Surrogate-model predictions

A pair made of Zn-site Mg and O-site N in wurtzite zinc oxide [No. 186] was studied in surrogate HSE06, where its pairing energy for n-type limit, EF = Ec (isolated defects minus complex) equals -0.16 eV.

A pair made of Zr-site Cd and Zr-site La in baddeleyite (zirconium dioxide) was studied in ML-predicted HSE06 (remark: shallow levels aren't counted), where its donor level (+/0) above Ev equals 0.34 eV.

Within surrogate HSE06, S hopping between interstitial positions in rock salt magnesium oxide [No. 225] (charge state -2) is found to have a migration barrier of 1.57 eV.

Within surrogate HSE06, a pair made of Sn-site Ca and Sn-site W in cassiterite (tin dioxide) (remark: shallow levels aren't counted) is found to have a double donor level (2+/+) above Ev of 0.07 eV.

Within estimated HSE06, a pair made of Ge-site B and Ge-site In in zinc blende Si0.5Ge0.5 (ordered arrangement of the alloy atoms) is found to have a pairing energy for neutral pair from neutral constituents (isolated defects minus complex) of -0.17 eV.

Within ML-estimated HSE06, a pair made of Si-site In and Si-site Y in sinoite (disilicon dinitride oxide) is found to have a pairing energy for neutral pair from neutral constituents (isolated defects minus complex) of 0.61 eV.

Within surrogate HSE06, a pair made of Si-site P and a Si vacancy in 4H-silicon carbide [No. 186] is found to have a pairing energy for neutral pair from neutral constituents (isolated defects minus complex) of 2.51 eV.

Within ML-predicted HSE06, Be on Hf's site next to W on Hf's site in monoclinic HfO2 [P21/c] (remark: shallow levels aren't counted) is found to have a transition level (2+/0) above Ev of 0.95 eV.